Estimates for ideal, clean interfaces

estimated r2SCAN+rVV10 gives hexagonal PtSb(101̄0) with a cubic La(111) overlayer a work of separation of 2.79 J/m². estimated r2SCAN+rVV10 predicts that the Al(111)–TaN-ended ε-Fe2N-structured Ta₂N(101̄1) interface (remark: this method has passed no lab check, and failed one on pairs that react) has a work of separation of 2.37 J/m². estimated r2SCAN+rVV10 gives rhombohedral BiAlO₃(112̄0) with a cubic Mg₂Ge(110) overlayer a work of separation of 1.99 J/m². estimated r2SCAN+rVV10 gives cubic SnF₃(100) with a cubic CdSe(100) overlayer a work of separation of 0.53 J/m². estimated r2SCAN+rVV10 gives rhombohedral KErTe₂(0001) with a cubic ZrN(100) overlayer (remark: this method failed a lab check: work of separation) a work of separation of 0.23 J/m². estimated r2SCAN+rVV10 gives cubic Si(100) with an orthorhombic perovskite SrNbO₃(100) overlayer (remark: this method failed a lab check: work of separation) a work of separation of 2.6 J/m². estimated r2SCAN+rVV10 gives body-centered tetragonal Pa(110) with a cubic SrPd₂(100) overlayer a work of separation of 3.43 J/m². estimated r2SCAN+rVV10 gives Fm-3m Al(100) on P4132 Ta3Al2C(110) a work of separation of 3.3 J/m². estimated r2SCAN+rVV10 gives α-Ti₃AlC₂(0001) with a monoclinic Nb₆C₅(111̄) overlayer a work of separation of 3.95 J/m². estimated r2SCAN+rVV10 gives orthorhombic CaBr₂(110) with a face-centered cubic Al(110) overlayer (remark: this method failed a lab check: work of separation) a work of separation of 0.24 J/m². estimated r2SCAN+rVV10 predicts that F-43m CuCl(111)A on F-43m AlP(111)A has a work of separation of 1.27 J/m². estimated r2SCAN+rVV10 predicts that Pm-3m TiIr3(100) on I4/mmm TiGa3(112) has a work of separation of 4.59 J/m². estimated r2SCAN+rVV10 gives hexagonal WS₂(0001) with a cubic MgAu(100) overlayer (remark: this method failed a lab check: work of separation) a work of separation of 1.02 J/m². estimated r2SCAN+rVV10 gives orthorhombic GeSe(100) with a cubic CsAu(110) overlayer a work of separation of 0.46 J/m². estimated r2SCAN+rVV10 predicts that cubic AlP(100) with a hexagonal Ru(101̄0) overlayer (remark: this method failed a lab check: work of separation) has a work of separation of 3.37 J/m². estimated r2SCAN+rVV10 gives defect chalcopyrite ZnIn₂Te₄(100) with an orthorhombic RuAs₂(101) overlayer a work of separation of 0.96 J/m². estimated r2SCAN+rVV10 gives hexagonal ScTe(101̄0) with a hexagonal close-packed Os(0001) overlayer a work of separation of 1.74 J/m². estimated r2SCAN+rVV10 gives CaCu5-type ThIr₅(112̄1) with a hexagonal Cd(0001) overlayer a work of separation of 2.75 J/m². estimated r2SCAN+rVV10 gives D019 Ti₃Al(0001) with a delafossite PtCoO₂(0001) overlayer a work of separation of 7.86 J/m². estimated r2SCAN+rVV10 gives tetragonal PbF₄(001) with a cubic perovskite RbCaF₃(100) overlayer a work of separation of 0.51 J/m². estimated r2SCAN+rVV10 predicts that cubic LaSn₃(110) with a cubic SrPd₂(110) overlayer has a work of separation of 2.28 J/m². estimated r2SCAN+rVV10 gives Fm-3m PaAs(100) on Immm Nb3B4(001) a work of separation of 2.95 J/m². estimated r2SCAN+rVV10 gives the Li(110)–calcium hexaboride-structured YB₆(111) interface (remark: this method has passed no lab check, and failed one on pairs that react) a work of separation of 1.45 J/m². estimated r2SCAN+rVV10 gives tetragonal CaHCl(001) with a cubic PbTiO₃(100) overlayer a work of separation of 0.63 J/m². estimated r2SCAN+rVV10 predicts that hexagonal AgCoO₂(101̄0) with a hexagonal Ru₂B₃(101̄0) overlayer (remark: this method failed a lab check: work of separation) has a work of separation of 3.24 J/m². estimated r2SCAN+rVV10 gives fcc Cu(100) with a cubic ZrMo₂(111) overlayer a work of separation of 3.99 J/m². estimated r2SCAN+rVV10 gives the Rh(111)–Nb-ended aluminium diboride-structured NbB₂(0001) interface (remark: this method has passed no lab check, and failed one on pairs that react) a work of separation of 6.22 J/m². estimated r2SCAN+rVV10 gives I4/mmm HfH2(112) on Fd-3m Ge(111) (remark: this method failed a lab check: work of separation) a work of separation of 2.06 J/m². estimated r2SCAN+rVV10 predicts that Pm-3m PrCd(111) on P21/m Pt6Si5(001) has a work of separation of 3.13 J/m². estimated r2SCAN+rVV10 predicts that Pm-3n Nb3Ge(111) on C2/m NbSb2(10-1) has a work of separation of 2.48 J/m². estimated r2SCAN+rVV10 gives orthorhombic In₄Se₃(100) with an orthorhombic SrCaGe(001) overlayer a work of separation of 1.29 J/m². estimated r2SCAN+rVV10 predicts that Pm-3m BaSnO3(100) on F-43m InSb(100) has a work of separation of 1.14 J/m².